Rough figures, taken from calculations and perturbed at random

monoclinic indium gallium zinc oxide in P2/m, monoclinic, Al–Al complex (Al_Ga–Al_Zn), atomically ordered alloy by approximate hybrid DFT (HSE06) → binding energy (positive if they attract) (Al_Ga(0) + Al_Zn(+1) → Al_Ga–Al_Zn(+1)) -0.03 eV